cubic ZnS(100)/GdScO3(110) stack, fit 2
functional: ML-r2SCAN+rVV10 with HSE06 band edges
remark: 4f levels left out
VBM of ZnS relative to GdScO3: 1.5 eV

a-PTiYOx (P:Ti:Y = 43:29:28)
functional: ML-DFT (r2SCAN)
remark: a learned potential made the glass
formation energy: -3.1 eV per atom

cubic Ge2SiN4 (space group Fd-3m)
functional: ML-DFT (r2SCAN)
remark: without LO-TO splitting
highest Γ-point phonon frequency: 881 cm⁻¹

triclinic C6H6CdINO3 (space group P-1)
functional: ML-r2SCAN+rVV10
bulk modulus B: 17 GPa

cubic ErTi (space group I-43m)
functional: ML-DFT (r2SCAN)
room-temperature resistivity: 163 μΩ cm

orthorhombic ordered Mg0.5Zn0.5Be3O4 (space group Ama2), T = 300 K
functional: ML-DFT (r2SCAN)
κ_lat without phonon-isotope scattering: 36 W m-1 K-1

GaAs–GaSb heterointerface grown on AlP0.25Sb0.75(001)
functional: ML-HSE06 + SOC
remark: this method failed a lab check
CBM of GaSb relative to GaAs: 0.8 eV

tetragonal Ba3Ca13Te3Mo3 (space group I4/mmm)
functional: ML-DFT (r2SCAN)
estimated electronic band gap: 0.0 eV

Cl solute in hcp Co at 450 K
functional: ML-DFT (r2SCAN)
GB segregation free energy: -1.1 eV

Ag2ZnSiO4(010) with a TaB2(10-12) overlayer
functional: ML-r2SCAN+rVV10
remark: this method failed a lab check
ideal work of separation (W_sep): 2.9 J/m^2

Ca2HgF6 (space group P-3m1)
functional: ML-r2SCAN+U
mh*: 3 mₑ

AlSb (space group P63mc), Se on Sb's site, in the growth that favours it most
functional: ML-r2SCAN+rVV10 with HSE06 band edges
remark: further charges may be stable
formation energy with the Fermi level at midgap: 1.0 eV